Rough figures, taken from calculations and perturbed at random.

If you need the pairing energy (neutral defects, > 0 is attractive) for Al on Ga's site next to Mn on Ga's site in wurtzite GaN (P63mc), approximate hybrid DFT (HSE06) gives -0.48 eV.
According to approximate hybrid DFT (HSE06), the trap level E_t − E_v (2−/4−) for a silicon–vacancy defect pair (Si_Hf–V_Hf) in ferroelectric orthorhombic HfO2 (remark: the host may rearrange around Si_Hf–v_Hf(-2); Si_Hf–v_Hf(-4) may not be converged) equals about 2.63 eV.
For the conduction band offset of ZrSeS with respect to PtTe2 for ZrSeS/PtTe2 bilayer (remark: unreliable, as it has next to no gap), the approximate r2SCAN+rVV10 with HSE06 band edges value is about -0.72 eV.
As for an arsenic–hydrogen defect pair (As_Si–H_i) in 4H-SiC (P63mc, No. 186), the pairing energy (neutral defects, > 0 is attractive) with approximate hybrid DFT (HSE06) comes out at 2.6 eV.
Approximate r2SCAN+rVV10 with HSE06 band edges E_F − E_v at the interface for monolayer ZrSe3 in contact with VTe2 (remark: this method failed a lab check: a barrier's change between two contacts, against spectra): about 0.87 eV.
Approximate DFT (r2SCAN) puts the energy for N-site substitution in the GaN interior with respect to the main interfacial site for the S-on-N substitutional defect at the interface of Al0.25Ga0.75N on (0001)-oriented GaN (impurity sheet density 2.85×10¹⁴ cm⁻²) at -0.04 eV.
Modelling SrZr0.75Ge0.25O3/La0.5Y0.5ScO3 on SrZr0.75Ge0.25O3(001) with approximate dielectric-dependent hybrid with spin–orbit coupling, one finds that the valence band offset of SrZr0.75Ge0.25O3 with respect to La0.5Y0.5ScO3 is about -0.6 eV.
Note that the approximate hybrid DFT (HSE06) pairing energy (neutral defects, > 0 is attractive) for a carbon–oxygen defect pair (C_N–O_N) in beta-Si3N4 (remark: the host may rearrange around O_N(0)) is about 2.76 eV.
